- a-SiO2/(Ho,Cs)Ox/a-HfO2 (Ho:Cs = 75:25 in the interlayer): ML-r2SCAN (remark: a learned potential made the glass; this method failed a lab check; the HfO2 is largely crystalline) threshold shift -0.70 V
- a-SiO2/(Sn,Te)Ox/a-HfO2 (Sn:Te = 50:50 in the interlayer): ML-r2SCAN (remark: a learned potential made the glass; this method failed a lab check; the HfO2 is largely crystalline) threshold shift -0.41 V
- a-SiO2/(Tm,Mo)Ox/a-HfO2 (Tm:Mo = 50:50 in the interlayer): ML-r2SCAN (remark: a learned potential made the glass; this method failed a lab check; the HfO2 is largely crystalline) threshold shift -0.14 V
- a-SiO2/(Ac,Po)Ox/a-HfO2 (Ac:Po = 75:25 in the interlayer): ML-r2SCAN (remark: a learned potential made the glass; this method failed a lab check; the HfO2 is largely crystalline) threshold shift -0.88 V
- a-SiO2/(Lu,La)Ox/a-HfO2 (Lu:La = 50:50 in the interlayer): ML-r2SCAN (remark: a learned potential made the glass; this method failed a lab check; the HfO2 is largely crystalline) threshold shift -0.45 V
- a-SiO2/(Gd,Te)Ox/a-HfO2 (Gd:Te = 75:25 in the interlayer): ML-r2SCAN (remark: a learned potential made the glass; this method failed a lab check; the HfO2 is largely crystalline) threshold shift -0.47 V
- a-SiO2/(Ba,Sc)Ox/a-HfO2 (Ba:Sc = 50:50 in the interlayer): ML-r2SCAN (remark: a learned potential made the glass; this method failed a lab check; the HfO2 is largely crystalline) threshold shift -0.87 V
- a-SiO2/(Nd,Ga)Ox/a-HfO2 (Nd:Ga = 75:25 in the interlayer): ML-r2SCAN (remark: a learned potential made the glass; this method failed a lab check; the HfO2 is largely crystalline) threshold shift -0.46 V